Surrogate-model predictions

According to ML-predicted r²SCAN+rVV10, the Zr$_2$InN(0001) (P6$_3$/mmc)/Cu$_2$ZnGeSe$_4$(101) (I-42m) interface (remark: this method failed a lab check: work of separation) has a work of separation of 3.34 J/m².

According to ML-predicted r²SCAN+rVV10, the WSi$_2$(101) (I4/mmm)/Ti$_3$InN(100) (Pm-3m) interface has a work of separation of 3.4 J/m².

At the ML-predicted r²SCAN+rVV10 level, the BeSe(110) (F-43m)/RhF$_3$(01-12) (R-3c) interface shows a work of separation of 1.75 J/m².

According to ML-predicted r²SCAN+rVV10, the NbB(010) (Cmcm)/TaB$_2$(0001) (P6/mmm) interface has a work of separation of 5.14 J/m².

At the ML-predicted r²SCAN+rVV10 level, the TbN(100) (Fm-3m)/WO$_3$(001) (P4/nmm) interface shows a work of separation of 1 J/m².

According to ML-predicted r²SCAN+rVV10, the Cu$_3$Au(100) (Pm-3m)/TbZn(110) (Pm-3m) interface has a work of separation of 2.88 J/m².

At the ML-predicted r²SCAN+rVV10 level, the PtTe(0001) (R-3m)/Y$_3$Ge$_4$(001) (Cmcm) interface shows a work of separation of 1.2 J/m².

According to ML-predicted r²SCAN+rVV10, Fm-3m ZrC(100) on R-3m KBiS2(11-20) (remark: this method failed a lab check: work of separation) has a work of separation of 0.65 J/m².

At the ML-predicted r²SCAN+rVV10 level, the Mo$_2$N(101) (I4$_1$/amd)/Ta$_2$Ni(211) (I4/mcm) interface shows a work of separation of 5.76 J/m².

According to ML-predicted r²SCAN+rVV10, the MgAg(100) (Pm-3m)/Ag$_3$Sn(001) (Pmmn) interface has a work of separation of 1.68 J/m².

According to ML-predicted r²SCAN+rVV10, Sc(0001) on ScPO$_4$(100) (remark: this method failed a lab check: a work of adhesion's change between two substrates) has a work of separation of 1.52 J/m².

According to ML-predicted r²SCAN+rVV10, La(111) on corundum-type Ga$_2$O$_3$(0001) (remark: this method failed a lab check: a work of adhesion's change between two substrates) has a work of separation of 2.52 J/m².

According to ML-predicted r²SCAN+rVV10, the Hf(10-10) (P6$_3$/mmc)/RbErS$_2$(10-14) (R-3m) interface (remark: this method failed a lab check: work of separation) has a work of separation of 1.29 J/m².

According to ML-predicted r²SCAN+rVV10, the CuGaO$_2$(01-12) (R-3m)/CdTe(110) (F-43m) interface has a work of separation of 0.4 J/m².

According to ML-predicted r²SCAN+rVV10, Fe(110) on GaN(10−10) (wurtzite structure) (remark: this method failed its lab check) has a work of separation of 2.77 J/m².

According to ML-predicted r²SCAN+rVV10, the Cr$_3$C$_2$(100) (Pnma)/YP(100) (Fm-3m) interface has a work of separation of 2.64 J/m².

At the ML-predicted r²SCAN+rVV10 level, Fm-3m NdS(100) on R-3c InBO3(10-14) (remark: this method failed a lab check: work of separation) shows a work of separation of 1.59 J/m².

According to ML-predicted r²SCAN+rVV10, P42/mnm MgF2(100) on P-3m1 Li2CeN2(0001) has a work of separation of 0.49 J/m².

According to ML-predicted r²SCAN+rVV10, the MgB$_2$(10-10) (P6/mmm)/ZrH$_2$(101) (I4/mmm) interface has a work of separation of 4.26 J/m².

At the ML-predicted r²SCAN+rVV10 level, P-3m1 MgBr2(0001) on R-3m Bi2Te2Se(0001) shows a work of separation of 0.19 J/m².

At the ML-predicted r²SCAN+rVV10 level, K(110) on Hf-terminated SrHfO$_3$(101) (remark: this method failed a lab check: a work of adhesion's change between two substrates) shows a work of separation of 0.69 J/m².

At the ML-predicted r²SCAN+rVV10 level, the Ta$_2$N(0001) (P-31m)/BiOF(001) (P4/nmm) interface (remark: this method failed a lab check: work of separation) shows a work of separation of 1.93 J/m².

At the ML-predicted r²SCAN+rVV10 level, the LuIr$_2$(111) (Fd-3m)/GeO$_2$(101) (P4$_2$/mnm) interface (remark: this method failed a lab check: work of separation) shows a work of separation of 3.54 J/m².

At the ML-predicted r²SCAN+rVV10 level, the HfTe$_2$(0001) (P-3m1)/Th$_3$N$_4$(0001) (R-3m) interface (remark: this method failed a lab check: work of separation) shows a work of separation of 0.63 J/m².

According to ML-predicted r²SCAN+rVV10, the Mo$_2$GaC(0001) (P6$_3$/mmc)/Ca$_2$ZnN$_2$(110) (I4/mmm) interface (remark: this method failed a lab check: work of separation) has a work of separation of 3.53 J/m².

According to ML-predicted r²SCAN+rVV10, R-3 Mo3Te4(01-12) on Pm-3m Ti3AlN(110) has a work of separation of 2.44 J/m².

At the ML-predicted r²SCAN+rVV10 level, the Rh(111) (Fm-3m)/SnNb$_2$O$_6$(100) (C2/c) interface (remark: this method failed a lab check: work of separation) shows a work of separation of 1.37 J/m².

According to ML-predicted r²SCAN+rVV10, P6/mmm LaZn5(0001) on Fm-3m RbCl(100) (remark: this method failed a lab check: work of separation) has a work of separation of 0.46 J/m².

According to ML-predicted r²SCAN+rVV10, the HoS(100) (Fm-3m)/TiH$_2$(101) (I4/mmm) interface has a work of separation of 1.25 J/m².

At the ML-predicted r²SCAN+rVV10 level, the LaZn(100) (Pm-3m)/ZnGeN$_2$(010) (Pna2$_1$) interface (remark: this method failed a lab check: work of separation) shows a work of separation of 3.11 J/m².

At the ML-predicted r²SCAN+rVV10 level, Cu(001) on AlF3(01−12) (rhombohedral trifluoride structure) (remark: this method failed a lab check: a work of adhesion's change between two substrates) shows a work of separation of 0.38 J/m².

At the ML-predicted r²SCAN+rVV10 level, the Li$_2$S(110) (Fm-3m)/Si(100) (Fd-3m) interface shows a work of separation of 1.26 J/m².